# ML estimates for materials that may not exist (not calculations)

crystal; symmetry; theory; maximum plasma frequency [eV]
La6Sn2SbPd3; P-4, no. 81; ML-r²SCAN; 1.69
OsRhMg4La2; Amm2, no. 38; ML-r²SCAN; 3.61
CoRu5Sn6; Pmmn; ML-r²SCAN; 3.54
MnNiV2; C222_1, no. 20; ML-r²SCAN; 3.28
Zn2Al; Pnma; ML-r²SCAN; 9.82
Mo2V6Sc; C2/m, no. 12; ML-r²SCAN; 4.02
Mg2AgSc; Cmcm, no. 63; ML-r²SCAN; 4.40
ZnNi2Co; I4/mmm, no. 139; ML-r²SCAN; 6.33
La2Cu3RhNa4; I4/mmm; ML-r²SCAN; 3.64
Zn4AgHf2Sb; R-3m, no. 166; ML-r²SCAN; 4.22
CoMnN2; I-42d; ML-r²SCAN; 2.02
Au8In3NbTb8; Cmc2_1, no. 36; ML-r²SCAN; 2.89